Surrogate-model predictions

zinc-blende InP (F-43m), niobium on the indium site next to an extra, interstitial hydrogen atom; surrogate HSE06; pair binding energy at total charge 0 0.72 eV
ZB GaAs, Ba on Ga's site next to interstitial Li; surrogate HSE06; E_B (neutral) 1.57 eV
diamond, Li interstitial beside S in place of one C atom; estimated HSE06 (remark: shallow levels aren't counted); ε(+2/+1) above the valence band maximum 1.62 eV
monoclinic ZrO2, Ge on the Zr sublattice directly beside the Cu-on-Zr substitution; ML-HSE06; fixed-charge binding energy (q = -1) 0.65 eV
HfZrO4 (Pc), W on Hf's site next to a vacancy of Zr, an ordered alloy; ML-estimated HSE06; binding energy (attraction positive) for W_Hf(-4) + v_Zr(-4) → W_Hf–v_Zr(-8) -1.33 eV
β-Ga2O3, Ge on Ga's site next to Re on Ga's site; estimated HSE06 (remark: shallow levels aren't counted); transition level below conduction band (+4/+3) 3.04 eV
c-Si, substitutional S dopant next to a vanadium interstitial; estimated HSE06 hybrid DFT; E_bind for Fermi energy at the conduction band edge (positive if bound) 1.65 eV
β-Si3N4, Y on the Si sublattice next to B on the Si sublattice; surrogate HSE06 (remark: shallow levels aren't counted); +1/0 level relative to the VBM 0.16 eV
wurtzite GaN, La substituting for Ga as a nearest neighbour of one Si atom in place of a host N atom; estimated HSE06; neutral binding energy 0.15 eV
zircon, ZrSiO4, single B atom replacing Zr immediately neighbouring Mg at a site normally held by Zr; estimated HSE06 (remark: shallow levels aren't counted); position of the +1/0 level above the VBM 0.55 eV
corundum (Al2O3), substitutional iodine on the oxygen sublattice paired with rhenium in place of one aluminum atom; surrogate HSE06; binding energy at E_F = mid-gap 0.08 eV
wurtzite AlN, nearest-neighbor pair of substitutional Hf on the Al sublattice and C replacing an Al atom; ML-estimated HSE06 (remark: shallow levels aren't counted); ε(0/-2) above the valence band maximum 4.55 eV
monoclinic HfO2, substitutional As on the O site as a nearest neighbour of Na substituting for Hf; estimated HSE06; Fermi-level-dependent binding energy at the host's own trapped hole's level 1.97 eV
TiO2, Sn on interstitial sites in charge state 0, anatase; ML-estimated r2SCAN; migration barrier 1.08 eV
crystalline InGaZnO4, with Ga and Zn ordered in rows, nearest-neighbour pair of substitutional Br on the O site and Be substituting for Ga; ML-estimated HSE06 (remark: shallow levels aren't counted); transition level above valence band (+3/+2) 0.22 eV
bixbyite In2O3, Ca_In-N_i complex; ML-HSE06; binding energy (Fermi level at the host's own trapped hole's level) 1.15 eV